Estimated by a model fitted to DFT

1. Ca (001) deposited on BeAl₂O₄ (100): ML-predicted r²SCAN+rVV10 (remark: this method failed a lab check: a work of adhesion's change between two substrates) interfacial cleavage energy 1.81 J/m²
2. F-43m TiCoSb(110) on P21/c As2S3(010): ML-predicted r²SCAN+rVV10 work of separation (WoS) 1.52 J/m²
3. cubic Co (111)/orthorhombic Ba₂In₂O₅ (100) interface: ML-predicted r²SCAN+rVV10 (remark: this method failed a lab check: work of separation) work of separation (WoS) 2.23 J/m²
4. P4/mmm CoPt(100) on I-42d ZnCN2(110): ML-predicted r²SCAN+rVV10 (remark: this method failed a lab check: work of separation) work of separation (WoS) 1.11 J/m²
5. tetragonal CoPt (001)/tetragonal Pd₄S (100) interface: ML-predicted r²SCAN+rVV10 work of separation (WoS) 3.75 J/m²
6. orthorhombic Ag₃Sn (100)/orthorhombic Na₂PtO₂ (011) interface: ML-predicted r²SCAN+rVV10 (remark: this method failed a lab check: work of separation) work of separation (WoS) 0.67 J/m²
7. cubic Co (110)/tetragonal Mo₃B₂ (201) interface: ML-predicted r²SCAN+rVV10 work of separation (WoS) 4.71 J/m²
8. P-3m1 Pr2O3(0001) on P-3m1 CaMg2N2(0001): ML-predicted r²SCAN+rVV10 work of separation (WoS) 1.13 J/m²
9. I4/mcm Ta5Si3(110) on I4/mcm Mo5Ge3(101): ML-predicted r²SCAN+rVV10 work of separation (WoS) 4.33 J/m²
10. Sb (0001) deposited on CaWO₄ (001): ML-predicted r²SCAN+rVV10 (remark: this method failed a lab check: a work of adhesion's change between two substrates) interfacial cleavage energy 0.27 J/m²
11. hexagonal LaZn₅ (0001)/cubic RhSi (110) interface: ML-predicted r²SCAN+rVV10 work of separation (WoS) 2.61 J/m²
12. hexagonal NdGa₂ (10-11)/monoclinic Pd₇Se₂ (10-1) interface: ML-predicted r²SCAN+rVV10 work of separation (WoS) 2.98 J/m²
13. hexagonal NbN (10-10)/orthorhombic PbO (100) interface: ML-predicted r²SCAN+rVV10 (remark: this method failed a lab check: work of separation) work of separation (WoS) 0.54 J/m²
14. hexagonal LaGa₂ (0001)/monoclinic PbTi₃O₇ (001) interface: ML-predicted r²SCAN+rVV10 (remark: this method failed a lab check: work of separation) work of separation (WoS) 2.5 J/m²
15. P-3m1 Tm2O2S(0001) on P-3m1 SrMg2Bi2(0001): ML-predicted r²SCAN+rVV10 work of separation (WoS) 0.95 J/m²
16. cubic HoTl (100)/cubic Rh (111) interface: ML-predicted r²SCAN+rVV10 work of separation (WoS) 4.52 J/m²
17. hexagonal TaSi₂ (10-10)/cubic LaSb (100) interface: ML-predicted r²SCAN+rVV10 work of separation (WoS) 1.75 J/m²
18. hexagonal Re (0001)/cubic InP (111)B interface: ML-predicted r²SCAN+rVV10 (remark: this method failed a lab check: work of separation) work of separation (WoS) 3.34 J/m²
19. monoclinic BaBiO₃ (111)/cubic InP (110) interface: ML-predicted r²SCAN+rVV10 work of separation (WoS) 1.86 J/m²
20. cubic TmAu (111)/rhombohedral Sb (0001) interface: ML-predicted r²SCAN+rVV10 work of separation (WoS) 1.77 J/m²
21. tetragonal TiAl₃ (001)/tetragonal Mo₂B (101) interface: ML-predicted r²SCAN+rVV10 work of separation (WoS) 4.44 J/m²
22. Fe (110) deposited on SnO₂ (101): ML-predicted r²SCAN+rVV10 (remark: this method failed a lab check: a work of adhesion's change between two substrates) interfacial cleavage energy 2.9 J/m²
23. cubic CuCl (111)A/cubic Na₂O (111) interface: ML-predicted r²SCAN+rVV10 work of separation (WoS) 0.32 J/m²
24. cubic Ge (100)/tetragonal CuInSe₂ (110) interface: ML-predicted r²SCAN+rVV10 work of separation (WoS) 0.94 J/m²